Properties predicted by machine learning for real and hypothetical materials

Calculations on KNa2Y3Hg4 (space group P4/nmm) with ML-r2SCAN+rVV10 yield a resistivity times mean free path along worst axis of 93 ×10⁻¹⁶ Ω m².
With ML-r2SCAN, we obtain for La2Al13Ga17Cu2Pd (space group Imm2) a resistivity times mean free path along worst axis of 24.5 ×10⁻¹⁶ Ω m².
With ML-r2SCAN, we obtain for CaAu8Ga2 (space group P4/nmm) a resistivity times mean free path along worst axis of 18.3 ×10⁻¹⁶ Ω m².
Calculations on Sc5Sn2 (space group Ibam) with ML-r2SCAN yield a resistivity times mean free path along worst axis of 40.3 ×10⁻¹⁶ Ω m².
Calculations on WCo (space group P4/mmm) with ML-r2SCAN yield a resistivity times mean free path along worst axis of 13.2 ×10⁻¹⁶ Ω m².
With ML-r2SCAN, we obtain for AgGa6Al12 (space group R-3) a resistivity times mean free path along worst axis of 12.0 ×10⁻¹⁶ Ω m².
Calculations on Sc5Al4 (space group Cmcm) with ML-r2SCAN yield a resistivity times mean free path along worst axis of 37.4 ×10⁻¹⁶ Ω m².
With ML-r2SCAN, we obtain for Y2VRh4Si3 (space group P-4m2) a resistivity times mean free path along worst axis of 56 ×10⁻¹⁶ Ω m².
With ML-r2SCAN, we obtain for Ho3Os (space group Pnma) a resistivity times mean free path along worst axis of 38.4 ×10⁻¹⁶ Ω m².
Calculations on Ba2Ir2AlPb3 (space group Cm) with ML-r2SCAN yield a resistivity times mean free path along worst axis of 49.0 ×10⁻¹⁶ Ω m².
Calculations on Y7Al3B5 (space group P-1) with ML-r2SCAN yield a resistivity times mean free path along worst axis of 48.6 ×10⁻¹⁶ Ω m².
With ML-r2SCAN, we obtain for Ba2MgIn3Fe4 (space group P-4m2) a resistivity times mean free path along worst axis of 57 ×10⁻¹⁶ Ω m².
With ML-r2SCAN, we obtain for TiRu14As (space group R-3m) a resistivity times mean free path along worst axis of 16.6 ×10⁻¹⁶ Ω m².
With ML-r2SCAN, we obtain for LaZrCuPd (space group Amm2) a resistivity times mean free path along worst axis of 22.9 ×10⁻¹⁶ Ω m².
With ML-r2SCAN, we obtain for Pr2Ni3Si5 (space group Ibam) a resistivity times mean free path along worst axis of 35.4 ×10⁻¹⁶ Ω m².
Calculations on AuGeO (space group Pmn21) with ML-r2SCAN yield a resistivity times mean free path along worst axis of 79 ×10⁻¹⁶ Ω m².